ML estimates for possibly hypothetical materials (not simulated directly)

When the Cu(110)/single-layer MoS2 contact is calculated with ML-r²SCAN+rVV10, the ideal work of separation (unrelaxed) is 1.13 J/m^2.
We ran ML-r²SCAN+rVV10 on the Cu3Au(111)/single-layer MoSSe (Se side down) contact and found that its ideal work of separation (unrelaxed) is 0.75 J/m^2.